Surrogate-model predictions

## zinc-blende CdTe, interstitially diffusing Zr, q = +1
estimated r2SCAN results
energy barrier for diffusion (excluding formation): 1.26 eV